Surrogate-model predictions

[ML-estimated r²SCAN+rVV10] Pd2B(101) on top of NbIr(100): W_sep = 4.2 J/m2
[ML-estimated r²SCAN+rVV10] Fm-3m Na2O(110) on P42/mnm ZnF2(100): W_sep = 1 J/m2
[ML-estimated r²SCAN+rVV10] Nd2O3(01-11) on top of La2GeI2(0001): W_sep = 0.3 J/m2
[ML-estimated r²SCAN+rVV10] Pnma MoGe2(001) on R-3m B6As(01-12) (remark: this method failed a lab check: work of separation): W_sep = 2.5 J/m2
[ML-estimated r²SCAN+rVV10] R-3m PdCoO2(01-12) on Fm-3m Pt(100): W_sep = 2.5 J/m2
[ML-estimated r²SCAN+rVV10] trigonal La2O3(0001) on top of RbHoS2(11-20): W_sep = 0.8 J/m2
[ML-estimated r²SCAN+rVV10] zinc-blende BN(110) on top of Si(110): W_sep = 1.3 J/m2
[ML-estimated r²SCAN+rVV10] Cmcm ZrTe5(021) on Cmcm ScSi(001): W_sep = 1.4 J/m2
[ML-estimated r²SCAN+rVV10] Fm-3m ZrB12(111) on Pn-3m SiC2N4(111) (remark: this method failed a lab check: work of separation): W_sep = 1.4 J/m2
[ML-estimated r²SCAN+rVV10] MnIr(112) on top of TmMg(100): W_sep = 3.6 J/m2
[ML-estimated r²SCAN+rVV10] Fd-3m ZrMo2(100) on P-6m2 LiPd(10-10): W_sep = 3.6 J/m2
[ML-estimated r²SCAN+rVV10] Pm-3m Ni3Si(100) on Pnnm OsSb2(010) (remark: this method failed a lab check: work of separation): W_sep = 2.9 J/m2
[ML-estimated r²SCAN+rVV10] Pd2Si(0001) on top of TiW(110) [bcc (110)]: W_sep = 4 J/m2
[ML-estimated r²SCAN+rVV10] CuSe2(010) on top of TcP3(100) (remark: this method failed a lab check: work of separation): W_sep = 1.4 J/m2
[ML-estimated r²SCAN+rVV10] Be(0001) on top of Ni2B(101): W_sep = 4.3 J/m2
[ML-estimated r²SCAN+rVV10] PrMg(100) on top of HfMo2(111): W_sep = 3.3 J/m2